Estimates, from a fitted model

# ML-estimated volume modulus [GPa]
Na2InGe2Sb5O14, 45.4
PtRuNiCu (P63/mmc), 222
Ti2GaO, 165
Hf0.5Al0.5F3.5, 89
C4N3 (Cmmm, #65), 33.4
Ti5Al4Si2GeC7, 164
K8Se3SBr24, 15.9
ClMnO4P4, 29.2
Te3O8, 55
Si6Ni3Ge, 147
K0.968Co0.032Al0.968Mg0.032Si2S6, 26.7
La0.13Ca0.87MnO3, 180
ScH2NO5, 38.0
CsBrCu5V2Se10, 27.8
Ti2O, 191
TeSb, 38.0